Machine-learning estimates, not calculations

PbTiO3(100) (P4mm) on SrBi2O4(100) (C2/m) was studied in ML-estimated r²SCAN+rVV10, where its work of interfacial separation equals 0.6 J/m2. Within ML-estimated r²SCAN+rVV10, Ta4N5(100) (I4/m) on TiSi2(001) (Fddd) is found to have a work of interfacial separation of 3.2 J/m2. VIr3(111) (Pm-3m) on ThOS(001) (P4/nmm) was studied in ML-estimated r²SCAN+rVV10 (remark: this method failed a lab check: work of separation), where its work of interfacial separation equals 2 J/m2. the Fe(110)–Sn-terminated orthorhombic perovskite-structured CaSnO3(010) interface was studied in ML-estimated r²SCAN+rVV10 (remark: this method failed a lab check: a work of adhesion's change between two substrates), where its work of separation (WoS) equals 2.4 J/m2. Within ML-estimated r²SCAN+rVV10, AgYTe2(001) (P-42_1m) on Bi12GeO20(100) (I23) is found to have a work of interfacial separation of 0.6 J/m2. Within ML-estimated r²SCAN+rVV10, NbP(001) (I4_1md) on Ho(0001) (P6_3/mmc) is found to have a work of interfacial separation of 3.7 J/m2. Within ML-estimated r²SCAN+rVV10, Pnma GeSe(100) on P-3m1 ZrSe2(0001) is found to have a work of interfacial separation of 0.3 J/m2. Pm-3m YZn(111) on R-3 MnTiO3(0001) was studied in ML-estimated r²SCAN+rVV10 (remark: this method failed a lab check: work of separation), where its work of interfacial separation equals 2.9 J/m2. Within ML-estimated r²SCAN+rVV10, Nb3Si2(100) (P4/mbm) on Nb2Se3(10-1) (P2_1/m) is found to have a work of interfacial separation of 2 J/m2. Within ML-estimated r²SCAN+rVV10, TiTc(111) (Pm-3m) on Mo(100) (Im-3m) is found to have a work of interfacial separation of 5.6 J/m2. Within ML-estimated r²SCAN+rVV10, Cu3NbSe4(110) (P-43m) on CdTe(110) (F-43m) is found to have a work of interfacial separation of 0.5 J/m2. Within ML-estimated r²SCAN+rVV10, YSi2(103) (I4_1/amd) on TiTc(100) (Pm-3m) is found to have a work of interfacial separation of 4.4 J/m2.